trigonal PtSe₂(0001)/rhombohedral AgScO₂(0001) Schottky contact
functional: ML-r²SCAN+rVV10 with HSE06 band edges
remark: this method failed a lab check
n-SBH: 3.05 eV

hcp Os(101̄1)/orthorhombic MoO₃(100) Schottky contact
functional: ML-r²SCAN+rVV10 with HSE06 band edges
remark: this method failed a lab check
n-SBH: 0.23 eV

CuTbS₂ (P2₁/c), hydrogen at an interstitial site (Hᵢ)
functional: an ML model of the study of a defect (r²SCAN+rVV10, against HSE06's band edges)
remark: further charges may be stable
ΔH_f of the defect at E_F = E_VBM + E_g/2 in its most favorable growth limit: 1.81 eV

Ge(110) contacted by NiGa
functional: ML-r2SCAN meta-GGA
specific interface energy γ_i: 0.81 J/m2

MgYF₅ (C2/c), evaluated at temperature T = 300 K
functional: ML-r2SCAN meta-GGA
lattice thermal conductivity κ_l in the absence of isotopic disorder: 3.8 W/(m·K)

cubic BeS(110)/trigonal SrMg₂N₂(101̄1), fit 3
functional: ML-r²SCAN+rVV10
remark: this method failed a lab check
work of interfacial separation: 0.61 J/m2

NbBiO₄ (I4₁/a), scandium substitutional on bismuth (ScBi), in the growth environment that most promotes this defect
functional: ML-r²SCAN with HSE06 band edges
remark: further charges may be stable
formation energy with the Fermi level at midgap: 0.76 eV

Sb₅Pd₃Pb₂S₂O₃ (P2₁3)
functional: ML-PBEsol with spin–orbit coupling
ρ(300 K): 116 uOhm cm

AgMg(110) bonded to cubic perovskite-type KMgF₃(110)
functional: ML-r²SCAN+rVV10
remark: this method failed a lab check
work of separation (WoS): 0.68 J/m2

Mn5Si3-type Y₅Si₃(0001)/orthorhombic Rh₂O₃(100) Schottky contact
functional: ML-r²SCAN+rVV10 with HSE06 band edges
remark: this method failed a lab check
n-SBH: 0.98 eV

Sc2Pt2Ga3Al (Cm), (010) surface
functional: ML-DFT (PBEsol)
work function: 4.28 eV

amorphous SiO2/HfO2 with an oxide layer of 50% Cs and 50% Gd
functional: ML-r2SCAN meta-GGA
remark: a learned potential made the glass; this method failed a lab check; the HfO2 is largely crystalline
ΔVt: -1.185 V